Estimates for ideal, clean interfaces

Task: estimate the ML-predicted r2SCAN+rVV10 result for Zr2Si(101) (I4/mcm) covered by Co2B(101) (I4/mcm).
Answer: work of separation 4.01 J/m²

Task: estimate the ML-predicted r2SCAN+rVV10 result for SrPd2(111) (Fd-3m) covered by Bi(01-12) (R-3m).
Answer: work of separation 1.5 J/m²